Surrogate-model predictions

We ran ML-r2SCAN on Cu_Mg bound to a nearest-neighbour Mg vacancy with charge -3 in rock-salt MgO and found that its migration barrier is 1.8 eV.